A fitted model's guesses for materials that may not exist:

compound	symmetry	case	functional	result
V3Ni4As4	Pm	(100) surface	ML-r²SCAN	DFT-r2SCAN adsorption energy of atomic hydrogen -0.4 eV
Y2Si5	Cm, #8	(001) surface plane	ML-RPBE	DFT-RPBE adsorption energy E_ads of H -0.2 eV
RbI2	I4/mmm	(001) surface	ML-r²SCAN	r2SCAN-calculated adsorption energy E_ads for CO -0.2 eV
Sc6SbSe3	P21/m, #11	(110) surface plane	an ML model of the study of adsorption in HSE06 (starting from r²SCAN+rVV10's structures)	adsorption energy E_ads of S at the HSE06 level -3.6 eV
BaCuSn3	Cmmm, #65	(061) surface plane	ML-r²SCAN	DFT-r2SCAN adsorption energy of atomic hydrogen 0.0 eV
CaCu	Pnma, #62	(210) surface plane	ML-RPBE	DFT-RPBE adsorption energy E_ads of H -0.4 eV
GdCu3Ru4O12	Im-3, #204	(100) surface plane	ML-r²SCAN	DFT-r2SCAN adsorption energy of atomic hydrogen -1.1 eV
ordered Ag2Sn0.5Ge0.5HgSeS3	P21, #4	(101) surface plane	ML-r²SCAN	DFT-r2SCAN adsorption energy of atomic sulfur 0.6 eV
C2CuAl5	P4/mmm, #123	(112) surface plane	ML-r²SCAN	r2SCAN-calculated adsorption energy E_ads for NH3 -1.2 eV
Ca2Co15Ni2	R-3m	(10-11) surface	ML-BEEF-vdW, on RPBE's structures	E_ads of OOH (BEEF-vdW) 2.1 eV
V2Sn3Al	P-3m1, #164	(11-20) surface plane	ML-RPBE	DFT-RPBE adsorption energy E_ads of H -0.3 eV
Y4HfN	Imma, #74	(101) surface plane	ML-RPBE	DFT-RPBE adsorption energy E_ads of O -3.6 eV
Zn2PN3	R3	(11-20) surface	ML-RPBE	RPBE-calculated adsorption energy E_ads for OH 0.4 eV
HfRu2Bi	Cmcm, #63	(010) surface plane	ML-RPBE	DFT-RPBE adsorption energy E_ads of H -0.1 eV
V3Ga4	Immm, #71	(110) surface plane	an ML model of the study of adsorption in HSE06 (starting from r²SCAN's structures)	adsorption energy E_ads of H at the HSE06 level -0.4 eV
AgCuHgSnTe4	I-4	(001) surface	an ML model of the study of adsorption in HSE06 (starting from r²SCAN+rVV10's structures)	adsorption energy E_ads of S at the HSE06 level 0.8 eV
Co3Ru	P63/mmc	(0001) surface	ML-r²SCAN	DFT-r2SCAN adsorption energy of atomic oxygen -0.5 eV
magnesium metagermanate	R-3, #148	(01-12) surface plane	ML-RPBE	DFT-RPBE adsorption energy E_ads of H 0.3 eV
Sr2Pt4Sb2P	I-4m2, #119	(105) surface plane	ML-r²SCAN	r2SCAN-calculated adsorption energy E_ads for H2O -0.7 eV
Sr2CuSi	Amm2, #38	(001) surface plane	ML-RPBE	DFT-RPBE adsorption energy E_ads of H -0.5 eV
Ba2Pd2Ag	Immm, #71	(011) surface plane	ML-r²SCAN	DFT-r2SCAN adsorption energy of atomic oxygen -0.9 eV
LiCr7	Fm-3m, #225	(111) surface plane	ML-RPBE	DFT-RPBE adsorption energy E_ads of S -2.9 eV
LaRhPd	Pnma, #62	(110) surface plane	an ML model of the study of adsorption in HSE06+D4 (starting from r²SCAN's structures)	HSE06-D4 adsorption energy of CO -2.5 eV
KScHf3N5	R3m, #160	(11-20) surface plane	ML-RPBE	DFT-RPBE adsorption energy E_ads of H -0.6 eV